Predictions of a model fitted to DFT for known or invented materials (not calculations)

compound & theory & n-type SBH [eV] \\
\hline
Ag(111) on MgF2(110) (rutile structure) & ML-r2SCAN+rVV10 with HSE06 band edges & 2.8 \\
Au (001) coating on delafossite-type CuAlO2 (01−12) & ML-r2SCAN+rVV10 with HSE06 band edges & 2.0 \\
Zn (0001) coating on fluorite-type CdF2 (110) & ML-r2SCAN+rVV10 with HSE06 band edges & 0.5 \\
Ca (001) coating on β-YF3-type YF3 (001) & ML-r2SCAN+rVV10 with HSE06 band edges & 2.3 \\
Nb (110) coating on rock salt-type MgO (001) & ML-r2SCAN+rVV10 with HSE06 band edges & 2.6 \\
Ag (111) coating on fluorite-type PbF2 (111) & ML-r2SCAN+rVV10 with HSE06 band edges & 2.2 \\
Sb(0001) on Sr-ended SrHfO3(010) (orthorhombic perovskite structure) & ML-r2SCAN+rVV10 with HSE06 band edges & 3.8 \\
Re (0001) coating on matlockite-type LaOCl (001) & ML-r2SCAN+rVV10 with HSE06 band edges & 1.7 \\
RuAl (110) coating on zircon-type HfSiO4 (100) & ML-r2SCAN+rVV10 with HSE06 band edges & 2.7 \\
Bi (0001) coating on olivine-type BeAl2O4 (101) & ML-r2SCAN+rVV10 with HSE06 band edges & 5.0 \\
La(111) on LaInO3(010) (orthorhombic perovskite structure) & ML-r2SCAN+rVV10 with HSE06 band edges & 0.9 \\
CuZn (110) coating on Sn-terminated orthorhombic perovskite-type SrSnO3 (010) & ML-r2SCAN+rVV10 with HSE06 band edges & 0.9 \\